* ScGaO3 (R-3), absolute temperature 300 K: ML-DFT-r2SCAN κ_L (isotopically pure) 10.0 W/m-K
* NaGaZr2(BO3)4 (R-3), temperature: 300: ML-DFT-r2SCAN isotropic average of the lattice thermal conductivity tensor at 300 K without isotopic disorder (phonon Boltzmann equation, r2SCAN meta-GGA) 4.7 W/m-K
* RbLaO2 (I-4m2), absolute temperature 300 K: ML-DFT-r2SCAN κ_L (isotopically pure) 4.7 W/m-K
* CaAl2O(BO3)2 (R-3c), absolute temperature 300 K: ML-DFT-r2SCAN κ_L (isotopically pure) 4.2 W/m-K